crystal, space group, system, method, remark, result
YNbO4, C2/c, Zr on Y's site, ML-DFT-HSE06, further charges may be stable, (+1/0) level relative to the valence band maximum 4.34 eV
amorphous Si60Zn40 oxynitride with 18% N, -, -, ML-r2SCAN with HSE06's shift, a learned potential made the glass; this method failed a lab check, predicted optical band gap (Tauc) 4.22 eV
Cs2Mg3Br8, C2/m, -, ML-r2SCAN+rVV10, -, hole effective mass 4.5 m_0
Cr(110) in contact with MgO(001), -, -, ML-r2SCAN+rVV10 with HSE06 band edges, -, barrier height Φ_Bn 2.91 eV
Be3Si3Ag10Ge2Se9S9, P4/nmm, -, ML-r2SCAN and r2SCAN+rVV10, -, optical dielectric constant 6.69
AgMg(110) on W-ended W2B(001) (CuAl2 structure), -, -, ML-r2SCAN+rVV10, this method failed a lab check, interface separation energy 3.08 J/m2
Mg7BeSi16O40, P2, "Be and Si on each other's sites, charge: 0", ML-DFT-r2SCAN, -, defect formation energy E_form of a closely spaced antisite pair 0.96 eV
KSnAs, P-42m, -, ML-r2SCAN+rVV10, -, hole effective mass 0.43 m_0